Estimates, from a fitted model

For each compound: ML-estimated band gap [eV]; ML-estimated formation energy [eV per atom]; ML-estimated coefficient of thermal expansion [ppm/K]
AlRbS4O14: 7.5, -1.85, 22.7
Cs0.7Rb0.3F: 9.7, -2.88, 31.9
Tl0.8Ge0.2Se0.79Te0.21: 1.0, -0.35, 20.1
Ti0.15Ge0.85O2: 4.0, -2.12, 6.2
Cd0.95Hg0.05S: 2.2, -0.75, 3.4
MnSrTeS: 1.8, -1.47, 12.3
Be3CS5: 3.9, -0.67, 12.8
SnIn2Na2S6: 2.6, -0.90, 14.9
R3c Tl0.04Na1.96SrTiS4: 2.5, -1.68, 22.4
Cu2Y2Ba3S2O5: 3.0, -2.71, 12.4
La0.98Ca0.75Sr0.25O3: 4.7, -3.31, 11.6
FeP0.85V0.15Se3: 1.0, -0.36, 12.9
LiAuCl4O12: 3.2, -0.25, 36.0
CaLa0.68Bi1.32O4: 3.0, -2.43, 13.6
BiGaY4S9: 2.0, -1.75, 11.5
BiAg2VK2S6: 1.2, -0.77, 19.5
InAgMo0.02W1.98O8: 3.1, -1.90, 9.5
Sn3MgK2Se8: 1.9, -0.82, 19.4
Lu0.1Tm0.9VO4: 3.7, -3.19, 4.8
Ba2AsSb0.1Bi0.9Se5: 1.2, -1.16, 16.3
CsNdSiSe4: 2.7, -1.48, 19.1
C2.8S1.2H19Cs19Hg7N4Se19: 2.0, -0.61, 27.4
KBi5Te8: 0.22, -0.29, 17.6
RbScSi2O6 (C2/c, monoclinic): 6.4, -3.26, 8.0